The numbers that follow are not calculations or measurements: all are machine-learned estimates of what the specified method would give. Some random noise has been added.

This section concerns the (Ta_{Ca} + V_{F}) complex in fluorite CaF2, whose Eb (> 0 is attractive) for neutral pair from neutral constituents in surrogate HSE06 hybrid DFT is about -1.12 eV.
Based on surrogate HSE06 hybrid DFT, the binding energy E<sub>b</sub> (energy cost of separating the pair) for neutral defects for N-site Se complexed with vanadium in an interstitial position in c-BN is estimated at about 0.1 eV.
What does surrogate HSE06 hybrid DFT give for the binding energy (positive if bound) for neutral defects of a nearest-neighbor B_{Ge}–N_{O} pair in tetragonal GeO₂? about 0.67 eV.
Surrogate HSE06 hybrid DFT puts the binding energy (positive if they attract) (between neutral defects) for Bi on Hf's site next to interstitial Al in HfO2 (Pca21) at 2.81 eV.
Checked the surrogate HSE06 hybrid DFT binding energy of the complex (energy released on pairing) for neutral pair from neutral constituents for a C-for-Si substitution adjacent to interstitial Mo in sinoite (disilicon dinitride oxide) and got 4.0 eV.
The surrogate HSE06 hybrid DFT number for the E_bind (> 0 is attractive) for neutral pair from neutral constituents of the ruthenium–chlorine complex (Ru_{i}–Cl_{O}) in bixbyite In2O3 (No. 206) is -1.0 eV.
Surrogate HSE06 hybrid DFT | La incorporated on the Ge sublattice adjacent to Mo in an interstitial position in quartz-type GeO$_{2}$ | E$_{bind}$ (neutral pair from neutral constituents, positive means attraction) | about 5.90 eV
The entry for the S–Cu complex (S_O–Cu_Ti) in tetragonal strontium titanate records the surrogate HSE06 hybrid DFT binding energy (positive if they attract) (between neutral defects) as 1.0 eV.
Estimated pairing energy (energy cost of separating the pair) for neutral defects for a pair made of a F substitutional on O and a Sb substitutional on O in tetragonal strontium titanium oxide (surrogate HSE06 hybrid DFT): 2.34 eV.
Surrogate HSE06 hybrid DFT predicts the E<sub>bind</sub> (isolated defects minus complex) for neutral pair from neutral constituents for a vacancy of Ce next to interstitial Al in ceria (CeO2) (Fm-3m) to be about 6.98 eV.
Within the surrogate HSE06 hybrid DFT approximation, the binding energy (positive if they attract) (between neutral defects) for a pair made of a Co interstitial and a Nb interstitial in monoclinic HfO$_{2}$ takes the value about 0.12 eV.
With the surrogate HSE06 hybrid DFT functional, the binding energy for neutral defects (isolated defects minus complex) for the Mn–Fe complex (Mnᵢ–Feᵢ) in hafnon (hafnium(IV) silicate) works out to -0.1 eV.
